These calculated values have been blurred a little, so none is exact

wurtzite AlN (P63mc), Zn on Al's site next to a vacancy of Al | approximate HSE06 hybrid DFT (remark: Zn_Al–v_Al can rearrange into a lower defect; v_Al can rearrange into a lower defect) | association energy (positive = bound) for Zn(Al)⁻ + V(Al)⁰ ⇌ (Zn(Al)–V(Al))⁻: -0.14 eV
corundum alumina, chlorine–vacancy pair moving on the oxygen sublattice, q=+3 | approximate HSE06 hybrid DFT | E_mig for 3D diffusion: 1.85 eV
4H-silicon carbide, interstitial calcium diffusion, q=+2 | approximate r2SCAN meta-GGA | migration energy in the (0 0 1) plane: 2.84 eV
wurtzite zinc oxide, nickel–vacancy pair moving on the zinc sublattice, q=-2, unpaired electrons: 2 | approximate r2SCAN meta-GGA | migration energy in the (0 0 1) plane: 1.49 eV
orthorhombic yttrium fluoride, interstitial phosphorus diffusion, q=-1 | approximate r2SCAN meta-GGA | migration energy (E_m) parallel to [0 1 0]: 0.89 eV
diamond cubic Si (Fd-3m), C on Si's site next to N on Si's site | approximate HSE06 hybrid DFT | association energy (positive = bound) for neutral pair from neutral constituents: 0.86 eV
quartz (silica) (#154), Mg(Si)–C(O) center | approximate HSE06 hybrid DFT | (−/0) level relative to the valence band maximum: 5.15 eV
wurtzite gallium nitride (#186), Li(Ga)–C(Ga) center | approximate HSE06 hybrid DFT | (0/+) level's depth below the conduction band minimum: 2.71 eV